compound & symmetry & theory & remark & highest phonon wavenumber at q = 0 (without LO–TO splitting) [cm-1] \\
\hline
LaThMg & Pca2₁, no. 29 & ML-r2SCAN+rVV10 & without LO-TO splitting & 199 \\
MnFe3O5 & Cmcm & ML-r2SCAN+U & without LO-TO splitting & 628 \\
K₃RbCe₃EuSiS₁₀ & Cm, no. 8 & ML-r2SCAN+rVV10 & without LO-TO splitting & 489 \\
NaSn₂F₅ & P4₂/nbc, no. 133 & ML-DFT (r2SCAN) & without LO-TO splitting & 471 \\
CsRb3Ba4Fe2Nb6O24 & R3m & ML-PBEsol+U & without LO-TO splitting & 828 \\
BaPbV₂O₇ & P2₁/c, no. 14 & ML-DFT (r2SCAN) & without LO-TO splitting & 953 \\
MgBeSe2 & R3m & ML-r2SCAN+rVV10 & without LO-TO splitting & 488 \\
TiSi₃Sn₂O₁₀ & P4/mnc, no. 128 & ML-DFT (r2SCAN) & without LO-TO splitting & 1129 \\
PrAgGa & Imm2, no. 44 & ML-DFT (r2SCAN) & without LO-TO splitting & 181 \\
Fe₄Rh₉Au₃O₂₄ & P2₁2₁2₁, no. 19 & ML-r2SCAN+U & without LO-TO splitting & 707 \\
LiMgScTeSe₂ & R3m, no. 160 & ML-r2SCAN+rVV10 & without LO-TO splitting & 348 \\
LiF & - & ML-DFT (r2SCAN) & without LO-TO splitting & 338 \\